ML-r2SCAN gives CrMn3B8 in P6_3/mmc an α_V/3 at room temperature of 6.3 10⁻⁶/K.

ML-r2SCAN+U gives K2BiNbO6 in R3 (at T = 300 K) a κ_L (isotopically pure) of 2.76 W m-1 K-1.

ML-r2SCAN with HSE06's shift predicts that a-(Al2O3)0.573(P2O5)0.137(TiO2)0.188(TeO2)0.103 (remark: a learned potential made the glass; this method failed a lab check) has a predicted optical band gap E_g from the Tauc plot of 4.27 eV.

ML-r2SCAN gives Tl2PbHfS4 in C2/c a K_0 of 47.6 GPa.

ML-r2SCAN predicts that the (001) facet of Mg10Ni7Pd in P2_1 has a vacuum work function of 3.79 eV.

ML-r2SCAN gives the (001) facet of Zr4CoN2 in Cmcm a vacuum work function of 3.28 eV.

ML-r2SCAN+rVV10 gives bilayer GaSiTe3 (remark: this method failed a lab check) a work of adhesion of 0.271 J/m^2.

ML-r2SCAN+U gives La5CoRe3O16 in P-1 a m_e* of 8.3 mₑ.

ML-r2SCAN+rVV10 with HSE06 band edges predicts that Sm2O2Te(101) [I4/mmm] on AlF3(10-11) [R-3c] (remark: 4f levels left out) has a valence band offset ΔE_v (positive if lower in AlF3) of 7.04 eV.

ML-HSE06 + SOC gives the InxAl1−xP (x = 0.75)/Zn0.1875Mg0.8125S0.9375Te0.0625 heterojunction, (001) orientation, at the in-plane lattice constant of InP (remark: this method failed a lab check) a conduction band offset ΔE_c (positive if lower in In0.75Al0.25P) of 0.44 eV.

ML-PBEsol predicts that YAgAuIn in F-43m has a room-temperature resistivity of 21.8 μΩ-cm.

ML-r2SCAN gives amorphous Si85La12Bi3 oxynitride with 48% N (remark: a learned potential made the glass) a DC dielectric constant of 9.2.

ML-r2SCAN gives the (130) facet of KCs3Lu2O5 in Cmcm a γ_surf of 0.43 J/m^2.

ML-r2SCAN predicts that V2C on In2AsP(001) has an areal energy density of the interface of 1.01 J/m^2.

ML-r2SCAN+rVV10 with HSE06 band edges predicts that CaZn2P2(0001) [P-3m1] on BaSiF6(11-20) [R-3m] has a valence band offset ΔE_v (positive if lower in BaSiF6) of 6.12 eV.

ML-HSE06 gives SrMg12Cu2O24 in C2/m a clamped-ion dielectric permittivity ε(∞) of 3.98.